Estimated by a model fitted to DFT

[ML-HSE] 4H-SiC in P63mc, Bi on Si's site next to Zn on C's site (remark: shallow levels aren't counted): (1+/0) defect level above the top of the valence band = 0.81 eV